Estimates, from a fitted model

# ML-estimated Debye temperature Θ_D [kelvin]; ML-estimated melting temperature T_m [kelvins]
HfRhSi: 340, 2376
SrTmFeAs₂: 240, 1589
BeFe₄As₁₂: 440, 1250
Bi1.7Pb0.3Pd: 150, 776
Fe₃Sb₁.₉Te₀.₁: 280, 1276
LaP3: 310, 1505
NdPd₂Ag₃: 250, 1407
Na₃Zn₂SbO₆: 480, 1557
TlSb₅: 150, 601
CaV(AsO₄)₂: 460, 1321
Pr₃Cd₂B₄H₂₅: 330, 736
YNb₄As₁₂: 390, 1607
YbNi6P2: 340, 1581
YbMgCo: 220, 915
BaFe₄As₃: 290, 1491
WPd2Si: 270, 1601